Estimates for ideal, clean interfaces

orthorhombic Ge2ON2(110) covered by orthorhombic Pd7Se4(100) by estimated r²SCAN+rVV10 (remark: this method failed a lab check: work of separation) → work of separation per unit area 1.63 J/m2
A15 W(111) covered by trigonal Ta2C(0001) by estimated r²SCAN+rVV10 → work of separation per unit area 5.67 J/m2
cubic ScAl3(110) covered by B2 LiTl(110) by estimated r²SCAN+rVV10 → work of separation per unit area 1.51 J/m2
rhombohedral Cs2O(0001) covered by trigonal Ag2BaS2(0001) by estimated r²SCAN+rVV10 → work of separation per unit area 0.37 J/m2